Estimated by a model fitted to DFT

{"compound": "zircon-type HfSiO4", "system": "sulfur–molybdenum defect pair (S_O–Mo_Hf)", "method": "ML-predicted hybrid DFT (HSE06)", "E_bind (positive if bound) for neutral defects [eV]": 0.71}
{"compound": "cubic GaAs", "system": "vacancy–selenium defect pair (V_As–Se_As)", "method": "ML-hybrid DFT (HSE06)", "E_bind (positive if bound) for neutral defects [eV]": 1.3}
{"compound": "beta-Ga2O3", "system": "beryllium–chlorine defect pair (Be_i–Cl_O)", "method": "estimated hybrid DFT (HSE06)", "E_bind (positive if bound) for Cl_O• + Be_i× ⇌ (Cl_O–Be_i)• [eV]": 0.05}
{"compound": "sapphire (Al2O3)", "system": "vacancy–selenium defect pair (V_O–Se_O)", "method": "ML-estimated hybrid DFT (HSE06)", "E_bind (positive if bound) for Se_O• + V_O•• ⇌ (Se_O–V_O)••• [eV]": 0.29}
{"compound": "fluorite CaF2", "system": "yttrium–silver defect pair (Y_Ca–Ag_Ca)", "method": "surrogate hybrid DFT (HSE06)", "E_bind (positive if bound) for Ag_Ca• + Y_Ca• ⇌ (Ag_Ca–Y_Ca)•• [eV]": -0.11}
{"compound": "4H-SiC", "system": "antimony–ruthenium defect pair (Sb_C–Ru_C)", "method": "surrogate hybrid DFT (HSE06)", "E_bind (positive if bound) for neutral defects [eV]": 1.02}
{"compound": "cubic diamond (C)", "system": "zinc–bromine defect pair (Zn_C–Br_C)", "method": "ML-estimated hybrid DFT (HSE06)", "E_bind (positive if bound) for Fermi level at the conduction band minimum [eV]": 1.47}
{"compound": "zinc-blende GaP", "space_group": "F-43m", "system": "Cd on Ga's site next to Cu on Ga's site", "method": "surrogate hybrid DFT (HSE06)", "E_bind (positive if bound) for Fermi level in the middle of the gap [eV]": -0.52}
{"compound": "2H-AlN", "system": "selenium–lithium defect pair (Se_N–Li_Al)", "method": "ML-hybrid DFT (HSE06)", "E_bind (positive if bound) for Fermi level at the valence band maximum [eV]": 4.14}
{"compound": "zinc-blende ZnTe", "system": "vacancy–aluminum defect pair (V_Te–Al_Zn)", "method": "surrogate hybrid DFT (HSE06)", "E_bind (positive if bound) for Al_Zn• + V_Te× ⇌ (Al_Zn–V_Te)• [eV]": 0.16}
{"compound": "baddeleyite-type HfO2", "system": "lithium–tantalum defect pair (Li_i–Ta_Hf)", "method": "ML-estimated hybrid DFT (HSE06)", "E_bind (positive if bound) for Ta_Hf× + Li_i• ⇌ (Ta_Hf–Li_i)• [eV]": 0.18}
{"compound": "zinc-blende AlAs", "space_group": "F-43m, cubic", "system": "boron–silver defect pair (B_Al–Ag_Al)", "method": "ML-hybrid DFT (HSE06)", "E_bind (positive if bound) for Ag_Al• + B_Al× ⇌ (Ag_Al–B_Al)• [eV]": 0.2}
{"compound": "monoclinic ZrO2", "space_group": "P2_1/c, monoclinic", "system": "rhenium–magnesium defect pair (Re_Zr–Mg_Zr)", "method": "ML-estimated hybrid DFT (HSE06)", "E_bind (positive if bound) for Mg_Zr′′ + Re_Zr•• ⇌ (Mg_Zr–Re_Zr)× [eV]": 1.03}
{"compound": "tetragonal SrTiO3", "space_group": "I4/mcm, tetragonal", "system": "nitrogen–copper defect pair (N_O–Cu_Sr)", "method": "estimated hybrid DFT (HSE06)", "E_bind (positive if bound) for Cu_Sr× + N_O•••• ⇌ (Cu_Sr–N_O)•••• [eV]": 1.4}
{"compound": "β-Si3N4", "system": "silicon–lithium defect pair (Si_N–Li_Si)", "method": "ML-predicted hybrid DFT (HSE06)", "E_bind (positive if bound) for Li_Si• + Si_N•• ⇌ (Li_Si–Si_N)••• [eV]": 8.53}
{"compound": "InGaZnO4", "space_group": "P2/m", "system": "Ga on Zn's site next to Zr on In's site, an ordered alloy", "method": "ML-hybrid DFT (HSE06)", "E_bind (positive if bound) for Fermi level at the valence band maximum [eV]": -0.25}
{"compound": "2H-WSe2", "system": "titanium–carbon defect pair (Ti_W–C_Se)", "method": "surrogate hybrid DFT (HSE06)", "E_bind (positive if bound) for C_Se× + Ti_W′ ⇌ (C_Se–Ti_W)′ [eV]": 0.19}
{"compound": "wurtzite ZnO", "space_group": "P63mc", "system": "Ti on Zn's site next to interstitial Cr", "method": "surrogate hybrid DFT (HSE06)", "E_bind (positive if bound) for Ti_Zn• + Cr_i× ⇌ (Ti_Zn–Cr_i)• [eV]": 0.39}
{"compound": "HfZrO4", "space_group": "Pc", "system": "C on O's site next to Ca on Zr's site, an ordered alloy", "method": "ML-predicted hybrid DFT (HSE06)", "E_bind (positive if bound) for C_O•• + Ca_Zr′′ ⇌ (C_O–Ca_Zr)× [eV]": 1.18}
{"compound": "rutile SnO2", "space_group": "P42/mnm", "system": "P on O's site next to Te on O's site", "method": "surrogate hybrid DFT (HSE06)", "E_bind (positive if bound) for P_O••• + Te_O•• ⇌ (P_O–Te_O)••••• [eV]": 0.96}
{"compound": "bixbyite In2O3", "system": "strontium–silicon defect pair (Sr_In–Si_In)", "method": "surrogate hybrid DFT (HSE06)", "E_bind (positive if bound) for Si_In• + Sr_In• ⇌ (Si_In–Sr_In)•• [eV]": 0.82}
{"compound": "periclase (MgO)", "system": "copper–iron defect pair (Cu_i–Fe_Mg)", "method": "ML-hybrid DFT (HSE06)", "E_bind (positive if bound) for Fe_Mg× + Cu_i• ⇌ (Fe_Mg–Cu_i)• [eV]": 0.57}
{"compound": "anatase TiO2", "space_group": "I4_1/amd, tetragonal", "system": "vacancy–iron defect pair (V_Ti–Fe_Ti)", "method": "ML-hybrid DFT (HSE06)", "E_bind (positive if bound) for Fe_Ti′ + V_Ti× ⇌ (Fe_Ti–V_Ti)′ [eV]": 0.29}
{"compound": "zinc-blende ZnSe", "system": "nickel–nitrogen defect pair (Ni_i–N_Se)", "method": "ML-estimated hybrid DFT (HSE06)", "E_bind (positive if bound) for N_Se′ + Ni_i× ⇌ (N_Se–Ni_i)′ [eV]": 0.4}
{"compound": "diamond-cubic Ge", "space_group": "Fd-3m", "system": "Sb on Ge's site next to interstitial C", "method": "ML-hybrid DFT (HSE06)", "E_bind (positive if bound) for Sb_Ge• + C_i× ⇌ (Sb_Ge–C_i)• [eV]": 0.24}
{"compound": "sinoite (Si2N2O)", "system": "vacancy–sodium defect pair (V_Si–Na_Si)", "method": "ML-hybrid DFT (HSE06)", "E_bind (positive if bound) for Fermi level at the conduction band minimum [eV]": -4.17}
{"compound": "cubic Y2O3", "system": "zirconium–tin defect pair (Zr_Y–Sn_Y)", "method": "ML-predicted hybrid DFT (HSE06)", "E_bind (positive if bound) for Sn_Y′ + Zr_Y′ ⇌ (Sn_Y–Zr_Y)′′ [eV]": 0.58}
{"compound": "cubic InP", "space_group": "F-43m, cubic", "system": "nickel–vacancy defect pair (Ni_i–V_P)", "method": "ML-predicted hybrid DFT (HSE06)", "E_bind (positive if bound) for V_P• + Ni_i•• ⇌ (V_P–Ni_i)••• [eV]": 0.33}
{"compound": "BN", "space_group": "F-43m, cubic", "system": "iron–oxygen defect pair (Fe_i–O_N)", "method": "estimated hybrid DFT (HSE06)", "E_bind (positive if bound) for O_N′ + Fe_i× ⇌ (O_N–Fe_i)′ [eV]": 1.92}
{"compound": "rhombohedral LaAlO3", "system": "manganese–vacancy defect pair (Mn_i–V_La)", "method": "ML-hybrid DFT (HSE06)", "E_bind (positive if bound) for V_La′′′ + Mn_i•••• ⇌ (V_La–Mn_i)• [eV]": 4.54}
{"compound": "sphalerite (zinc sulphide)", "system": "B at the Zn position adjacent to La at the Zn position", "method": "ML-hybrid DFT (HSE06)", "E_bind (positive if bound) for B_Zn′ + La_Zn• ⇌ (B_Zn–La_Zn)× [eV]": 0.92}
{"compound": "diamond cubic Si", "space_group": "Fd-3m", "system": "Sb on Si's site next to Zn on Si's site", "method": "ML-predicted hybrid DFT (HSE06)", "E_bind (positive if bound) for Sb_Si• + Zn_Si′′ ⇌ (Sb_Si–Zn_Si)′ [eV]": 1.2}